Surrogate-model predictions

## Pnnm Pd2B(010) with a P4/mmm FePt(101) overlayer
ML-predicted r2SCAN+rVV10 results
work of separation: 3.22 J/m^2

## Pm-3m UO3(110) with a P4/mmm CoPt(101) overlayer
ML-predicted r2SCAN+rVV10 results
remark: this method failed a lab check: work of separation
work of separation: 1.12 J/m^2

## I4_1/amd ScVO4(101) with a P6_3/mmc Er(10-11) overlayer
ML-predicted r2SCAN+rVV10 results
remark: this method failed a lab check: work of separation
work of separation: 2.76 J/m^2

## Fm-3m CaF2(110) with a Fd-3m La2Hf2O7(110) overlayer
ML-predicted r2SCAN+rVV10 results
work of separation: 1.07 J/m^2